Rough figures, taken from calculations and perturbed at random

Crystal	Symmetry	Case	Theory	Remark	Result
ZnSe	F-43m	nickel hopping between interstitial positions, zinc-blende, +1 charge state, unpaired electrons: 1	approximate r2SCAN meta-GGA	The search reached its limit of time before it had tried every likely hop, so a lower path is likelier than usual	barrier to long-range migration in three dimensions 0.2 eV
Si3N4	P63/m	helium hopping between interstitial positions, β-phase, neutral	approximate HSE06 hybrid DFT	-	migration energy barrier along the [0 0 1] direction 0.37 eV
BN	F-43m	calcium–vacancy pair moving on the boron sublattice, zinc-blende, -4 charge state	approximate r2SCAN meta-GGA	-	barrier to long-range migration in three dimensions 3.95 eV
C	Fd-3m	zirconium hopping between interstitial positions, diamond-cubic, neutral	approximate r2SCAN meta-GGA	r2SCAN's barrier changed by +0.37 eV from the smaller supercell to the larger, so it may not be converged in the cell's size	barrier to long-range migration in three dimensions 3.78 eV
La2O3	P-3m1	bromine hopping between interstitial positions, hexagonal, -1 charge state	approximate HSE06 hybrid DFT	-	E_mig within the (0 0 1) plane 0.82 eV
Co	P63/mmc	molybdenum–vacancy pair moving on the cobalt sublattice, hcp	approximate r2SCAN meta-GGA	-	barrier to long-range migration in three dimensions 0.91 eV
BeO	P63mc	hydrogen hopping between interstitial positions, wurtzite, -1 charge state	approximate r2SCAN meta-GGA	-	E_mig within the (0 0 1) plane 1.31 eV
HfSiO4	I41/amd	sulfur hopping between interstitial positions, zircon-type, +2 charge state	approximate r2SCAN meta-GGA	-	migration energy barrier along the [0 0 1] direction 1.27 eV
SnO2	P42/mnm	F migration by the vacancy mechanism, rutile, on O's site, paired with a vacancy of O, charge +3	approximate r2SCAN meta-GGA	The guest and the vacancy have formal charges of one sign, so they may repel, and be kept together only by the definition	barrier to long-range migration in three dimensions 1.69 eV
Si2N2O	Cmc21	Co migration by the interstitial mechanism, orthorhombic, charge +1, unpaired electrons: 2	approximate HSE06 hybrid DFT	-	migration energy barrier along the [0 0 1] direction 0.13 eV
Y2O3	Ia-3	zirconium hopping between interstitial positions, bixbyite, +2 charge state	approximate r2SCAN meta-GGA	If the spin changes on the way, to 2 unpaired electrons, the barrier in r2SCAN could be as low as 2.01 eV; If the spin changes on the way, to 2 unpaired electrons, the barrier in HSE06 could be as low as 1.94 eV	barrier to long-range migration in three dimensions 2.02 eV
Al2O3	R-3c	molybdenum hopping between interstitial positions, corundum, +3 charge state, unpaired electrons: 3	approximate r2SCAN meta-GGA	1 of the search's elastic bands or relaxations gave no result, which could hide a lower path	migration energy barrier along the [0 0 1] direction 3.49 eV
AlAs	F-43m	silicon hopping between interstitial positions, zinc-blende, +2 charge state	approximate r2SCAN meta-GGA	At the highest saddle the closed shell isn't the lowest electronic state	barrier to long-range migration in three dimensions 1.3 eV
GaN	P63mc	indium hopping between interstitial positions, wurtzite, +1 charge state	approximate r2SCAN meta-GGA	In r2SCAN a form with the displaced host atom further from the guest, or the host further rearranged, lies up to 0.2 eV below the lowest compact form	E_mig within the (0 0 1) plane 0.8 eV
SiC	F-43m	hafnium hopping between interstitial positions, 3C, +4 charge state	approximate r2SCAN meta-GGA	-	barrier to long-range migration in three dimensions 2.7 eV
InP	F-43m	Co migration by the interstitial mechanism, zinc-blende, charge +1, unpaired electrons: 2	approximate r2SCAN meta-GGA	The search reached its limit of time before it had tried every likely hop, so a lower path is likelier than usual	barrier to long-range migration in three dimensions 0.42 eV